{"formula": "CsKB2S3O13", "sg": "P21/c", "xc": "ML-HSE06 hybrid DFT", "estimated VBM–CBM gap [eV]": 8.09}
{"formula": "aluminum(110)/single-layer germanium monosulfide contact", "xc": "ML-r²SCAN+rVV10 with HSE06 band edges", "remark": "this method failed a lab check", "Schottky barrier Φ_n [eV]": 0.88}
{"formula": "C4H14F6Ba2O6P2Pa2", "sg": "P21/c", "xc": "ML-r²SCAN+rVV10", "hole effective mass [m_e]": 8.0}
{"formula": "a-Ge₄₁S₂₉Te₃₀", "xc": "ML-r2SCAN meta-GGA", "remark": "a learned potential made the glass", "total dielectric constant (electronic + ionic)": 17.9}
{"formula": "tetragonal Sr₅MgGa₄", "sg": "P4/mmm, #123", "xc": "ML-r2SCAN meta-GGA", "shear modulus [GPa]": 20.3}
{"formula": "monoclinic CuNiO₂", "sg": "C2/m, #12", "xc": "ML-r²SCAN+U and HSE06", "optical dielectric constant": 5.48}
{"formula": "monoclinic Pb₂CdO₂Br₂ (203̄) surface", "sg": "C2/m, #12", "case": "from the bulk band edges", "xc": "ML-r²SCAN+rVV10", "ionization energy [eV]": 6.14}
{"formula": "P42/nmc HfO2(101) on R-3m Sb2Te2Se(0001)", "xc": "ML-r²SCAN+rVV10", "remark": "this method failed a lab check", "work of separation [J/m^2]": 0.36}
{"formula": "rhodium(110)/single-layer zirconium nitride chloride contact", "xc": "ML-r²SCAN+rVV10", "unrelaxed W_sep [J/m^2]": 0.72}
{"formula": "amorphous SiO₂–HfO₂ dielectric stack incorporating a layer of Sr–Sc–O with cation fractions of 75% Sr and 25% Sc", "xc": "ML-r2SCAN meta-GGA", "remark": "a learned potential made the glass; this method failed a lab check; the HfO2 is largely crystalline", "threshold voltage shift [V]": -0.958}
{"formula": "monoclinic Gd₃OSF₅ (101̄) surface", "sg": "Pm, #6", "xc": "ML-r2SCAN meta-GGA", "ionization energy [eV]": 5.95}
{"formula": "triclinic Sr₆Sm₄Hf₃O₁₈", "sg": "P1̄, #2", "xc": "ML-r2SCAN meta-GGA", "α_V/3 at room temperature [×10⁻⁶ K⁻¹]": 8.4}
{"formula": "tetragonal Rh₂Ga₂Zn (001) surface", "sg": "I4/mmm, #139", "xc": "an ML model of the study of adsorption in HSE06 (starting from r²SCAN's structures)", "energy of adsorption of OH from the Heyd–Scuseria–Ernzerhof (HSE06) functional [eV]": -0.38}
{"formula": "monoclinic ZrMo₂O₈", "sg": "C2/m, #12", "case": "Al on the Zr site", "xc": "ML-r²SCAN+rVV10 with HSE06 band edges", "remark": "further charges may be stable", "(0/-1) charge transition level above the VBM [eV]": 1.12}
{"formula": "Mg2BeNiO4", "sg": "P-1", "xc": "ML-r2SCAN meta-GGA", "conduction-band effective mass [m_e]": 7.9}
{"formula": "cadmium(101̄0)/single-layer bismuth oxyiodide contact", "xc": "ML-r²SCAN+rVV10", "unrelaxed W_sep [J/m^2]": 0.30}